Rough figures, taken from calculations and perturbed at random.

[approximate HSE06] The binding energy (positive if they attract) (between neutral defects) for the V$_{\mathrm{Mg}}$–Al$_{\mathrm{Mg}}$ pair in MgO is about 6.5 eV.
Within approximate HSE06, the binding energy (positive if they attract) (between neutral defects) for the Ti$_{\mathrm{Hf}}$–Si$_{\mathrm{Hf}}$ pair in monoclinic HfO$_{2}$ comes to about 0.76 eV.
Property: binding energy (positive if they attract) (between neutral defects); system: the Ga$_{\mathrm{Zn}}$–Ga$_{\mathrm{Zn}}$ pair in ZnO; approximate HSE06 value: about -0.31 eV.
In the approximate HSE06 description of O on C's site next to interstitial O in 4H-SiC (P63mc), the binding energy (positive if they attract) (between neutral defects) is about 4.28 eV.
Entry for the Ta$_{\mathrm{W}}$–O$_{\mathrm{Se}}$ pair in 2H-WSe$_{2}$ (#194): approximate HSE06 binding energy (positive if they attract) (between neutral defects) = about 0.67 eV.
If approximate HSE06 is used for Ga on Cd's site next to Na on Cd's site in zinc-blende CdTe (F-43m), the resulting binding energy (positive if they attract) (between neutral defects) is about 1.86 eV.
Q: What is the approximate HSE06 binding energy (positive if they attract) (between neutral defects) for the In$_{\mathrm{Ga}}$–Be$_{\mathrm{Ga}}$ pair in GaN? A: -0.09 eV.
The approximate HSE06 prediction for the binding energy (positive if they attract) (between neutral defects) of the Si$_{\mathrm{Y}}$–N$_{\mathrm{O}}$ pair in cubic Y$_{2}$O$_{3}$ is about 3.4 eV.
The binding energy (positive if they attract) (between neutral defects) obtained with approximate HSE06 for the H$_{\mathrm{i}}$–C$_{\mathrm{Ge}}$ pair in Ge is about 1.71 eV.
Within the approximate HSE06 approximation, the binding energy (positive if they attract) (between neutral defects) for Mg on In's site next to a vacancy of O in bixbyite In2O3 (Ia-3) takes the value 3.02 eV.
